# Neural-network predictions for real and hypothetical materials

Al$_{3}$BaHf$_{2}$Zr$_{6}$ (space group P4mm, no. 99) was studied in ML-DFT-r2SCAN, where its modulus of rigidity equals 38.9 GPa. BrCs$_{2}$LaTe$_{2}$ (space group P$\bar{3}$m1, no. 164) was studied in ML-r2SCAN+rVV10, without spin-orbit coupling, averaged at 300 K, over all directions, where its average hole effective mass equals 1.10 m_e.